Surrogate-model predictions

According to estimated r²SCAN+rVV10, Al-terminated aluminium diboride-type AlB2(0001) covered by Li(110) (remark: this method has passed no lab check, and failed one on pairs that react) has a work of interfacial separation per unit area of 1.5 J/m2.
According to estimated r²SCAN+rVV10, a cubic Ir(110)/orthorhombic CaTiO3(001) junction (remark: this method failed a lab check: work of separation) has an interface separation energy of 1.9 J/m2.
According to estimated r²SCAN+rVV10, Pmmn CuTe(001) on Pmn21 Cu2MgSiS4(010) (remark: this method failed a lab check: work of separation) has an interface separation energy of 0.3 J/m2.
At the estimated r²SCAN+rVV10 level, an orthorhombic KAuO2(001)/cubic ZrO2(111) junction shows an interface separation energy of 0.3 J/m2.
At the estimated r²SCAN+rVV10 level, Fm-3m YH2(111) on Fm-3m K2Se(110) (remark: this method failed a lab check: work of separation) shows an interface separation energy of 0.5 J/m2.
According to estimated r²SCAN+rVV10, an orthorhombic K2SO4(100)/GaSe(0001) (P6_3/mmc) junction has an interface separation energy of 0.2 J/m2.
At the estimated r²SCAN+rVV10 level, tugarinovite-type WO2(100) covered by Ba(110) (remark: this method has passed no lab check, and failed one on pairs that react) shows a work of interfacial separation per unit area of 1.6 J/m2.
According to estimated r²SCAN+rVV10, a hexagonal Nb2AlC(0001)/orthorhombic Cu2GeTe3(101) junction has an interface separation energy of 3.1 J/m2.
At the estimated r²SCAN+rVV10 level, a cubic SmRh(100)/cubic YPt2(100) junction shows an interface separation energy of 3.8 J/m2.
According to estimated r²SCAN+rVV10, a cubic CaF2(110)/tetragonal Ba4Sb2O(001) junction has an interface separation energy of 0.4 J/m2.
At the estimated r²SCAN+rVV10 level, a hexagonal NiAs(10-11)/rhombohedral RbYS2(11-20) junction (remark: this method failed a lab check: work of separation) shows an interface separation energy of 1.1 J/m2.
According to estimated r²SCAN+rVV10, X2 oxyorthosilicate-type Y2SiO5(−111) covered by CoAl(110) (remark: this method failed a lab check: a work of adhesion's change between two substrates) has a work of interfacial separation per unit area of 1.1 J/m2.
According to estimated r²SCAN+rVV10, V-terminated aluminium diboride-type VB2(0001) covered by Hf(0001) (remark: this method has passed no lab check, and failed one on pairs that react) has a work of interfacial separation per unit area of 4.7 J/m2.
At the estimated r²SCAN+rVV10 level, I-42m Cu2CdSiTe4(001) on P4/nmm SnO(001) shows an interface separation energy of 0.4 J/m2.
According to estimated r²SCAN+rVV10, a trigonal Ta2N(0001)/rhombohedral LaAlO3(0001) junction (remark: this method failed a lab check: work of separation) has an interface separation energy of 1.7 J/m2.
At the estimated r²SCAN+rVV10 level, a tetragonal ZnF2(101)/orthorhombic As2SO6(001) junction shows an interface separation energy of 0.6 J/m2.
According to estimated r²SCAN+rVV10, a trigonal ZrS2(0001)/cubic Xe(100) junction has an interface separation energy of 0.1 J/m2.
According to estimated r²SCAN+rVV10, an orthorhombic CuSe2(101)/trigonal CdAs2O6(10-11) junction (remark: this method failed a lab check: work of separation) has an interface separation energy of 0.3 J/m2.
According to estimated r²SCAN+rVV10, rock salt-type NbC(001) covered by CoAl(110) (remark: this method has passed no lab check, and failed one on pairs that react) has a work of interfacial separation per unit area of 2.7 J/m2.
According to estimated r²SCAN+rVV10, Fm-3m Pd(110) on Cmcm InPO4(001) (remark: this method failed a lab check: work of separation) has an interface separation energy of 1.8 J/m2.
At the estimated r²SCAN+rVV10 level, a hexagonal Ta3AlC2(0001)/cubic SrO(100) junction (remark: this method failed a lab check: work of separation) shows an interface separation energy of 1.1 J/m2.
At the estimated r²SCAN+rVV10 level, a cubic KCl(100)/orthorhombic RuSb2(010) junction shows an interface separation energy of 0.2 J/m2.
According to estimated r²SCAN+rVV10, Fm-3m PbF2(111) on Fm-3m MnS(100) has an interface separation energy of 0.9 J/m2.
At the estimated r²SCAN+rVV10 level, a cubic LaB6(111)/hexagonal NiSb(10-10) junction shows an interface separation energy of 0.9 J/m2.
According to estimated r²SCAN+rVV10, a hexagonal Pd2Si(11-21)/monoclinic MoO2(10-1) junction has an interface separation energy of 1.6 J/m2.
At the estimated r²SCAN+rVV10 level, Pm-3m YZn(100) on R-3c InF3(11-20) (remark: this method failed a lab check: work of separation) shows an interface separation energy of 3.7 J/m2.
At the estimated r²SCAN+rVV10 level, a trigonal Co2AlSi2(11-20)/orthorhombic BaPd(010) junction shows an interface separation energy of 1.5 J/m2.
At the estimated r²SCAN+rVV10 level, B-terminated rhenium diboride-type ReB2(0001) covered by V(110) (remark: this method has passed no lab check, and failed one on pairs that react) shows a work of interfacial separation per unit area of 5.4 J/m2.
According to estimated r²SCAN+rVV10, a cubic V3Sn(111)/cubic Cu(111) junction has an interface separation energy of 3.3 J/m2.
At the estimated r²SCAN+rVV10 level, a cubic V3Ge(110)/trigonal CdAs2O6(10-11) junction (remark: this method failed a lab check: work of separation) shows an interface separation energy of 4.3 J/m2.
According to estimated r²SCAN+rVV10, a hexagonal Zr5Si3(10-10)/cubic Ir(111) junction has an interface separation energy of 5.4 J/m2.
At the estimated r²SCAN+rVV10 level, Cmc21 MoP2(010) on P63/mmc Ti3AlC2(0001) shows an interface separation energy of 3.7 J/m2.